# Approximate values from a learned model for known or invented materials

1. Zn (Fm-3m), dilute Ba solute: ML-DFT (r2SCAN) solution enthalpy referenced to the pure solute element 2.59 eV
2. CuAu(101) on Mo-terminated SrMoO$_{3}$(001): ML-r2SCAN+rVV10 (remark: this method failed a lab check) ideal work of separation 1.60 J m-2